{"formula": "rhombohedral LaAlO3 (0001) grown on tetragonal SnO2 (100), lattice match 2", "xc": "ML-r2SCAN+rVV10 with HSE06 band edges", "valence band offset of LaAlO3 with respect to SnO2 [eV]": 0.22}